These notes report only estimates from a machine-learned model of what the named methods would give, not calculations or measurements. Some random noise has been added.

The short answer is that the ML-r²SCAN relaxed adhesion energy (work per area to split the interface, minimized over which surface keeps the impurity) for an overlayer of Pb(111) on B-terminated VB2(0001) with 5.8e14 titanium atoms per square centimetre at the buried interface (remark: not checked against measurements) is 1.64 J m⁻².
For reference, the ML-r²SCAN+rVV10 relaxed work of separation for the Ni(001)/TiO2-terminated BaTiO3(001) junction incorporating carbon at a coverage of 2/3 ML (remark: this method failed a lab check: a work of adhesion's change between two substrates) is 1.1 J m⁻².
For a system consisting of Cu(111) on TiSi-terminated Ti5Si3(10-11) with 7.4 atoms of hydrogen per square nanometre trapped beneath the film (remark: this method has passed no lab check, and failed one on pairs that react), the ML-r²SCAN+rVV10 relaxed adhesion energy (work per area to split the interface, minimized over which surface keeps the impurity) is about 2.45 J m⁻².
This section concerns a vacancy decorated with three Te on adjacent substitutional sites in elemental silicon-I after capturing one titanium atom in an interstitial position (remark: all defects neutral), whose interstitial-to-cluster binding energy in ML-HSE is 1.14 eV.
For the segregation energy (final minus initial energy as the dopant leaves the semiconductor interior for the best interface site) for a single boron atom replacing Si at the ErAu/SiGe(110) interface (remark: an idealized interface), the ML-r²SCAN value is -0.61 eV.
The value we adopt for the ML-HSE pairing energy (> 0 is attractive) for neutral pair from neutral constituents of a Va_O-Ni_i pair in tetragonal hafnium silicate (HfSiO4) (I4_1/amd) is 3.6 eV.
Here the separation energy per unit area (after relaxation, impurity kept on the side that minimizes the energy) for an interface holding 0.58 ML of chlorine between Sn(100) and MoB(110) (remark: this method has passed no lab check, and failed one on pairs that react) is given by ML-r²SCAN+rVV10 as 0.3 J m⁻².
Note that the ML-r²SCAN relaxed separation work for Pt(001)/GaPO4(01-12) with 1.06 ML of hydrogen between film and substrate (remark: not checked against measurements) is about 0.3 J m⁻².
The E_b (neutral defects, energy cost of separating the pair) for O on F's site next to Ru on Ca's site in CaF2 (Fm-3m), according to ML-HSE, is 6.2 eV.
With the ML-HSE functional, the binding energy (positive means attraction) for neutral defects for the complex formed by the Cr interstitial and the Nb interstitial in Si-I works out to 1.1 eV.
Note that the ML-HSE binding energy Eb (energy released on pairing) for neutral defects for the Mn_Ge–Ga_Ge complex in α-germanium is 0.00 eV.
Next is a single selenium atom replacing Si where a-Mg0.8Al0.2O1.1 meets Si(001) (remark: an idealized interface; a learned potential made the glass), where ML-r²SCAN puts the minimum segregation energy (interface minus semiconductor interior, at the most favourable site) at -1.0 eV.
With exchange and correlation described by ML-HSE, the E_bind (neutral defects, energy cost of separating the pair) for interstitial chlorine adjacent to interstitial cobalt in cubic C (Fd-3m, #227) is 5.5 eV.
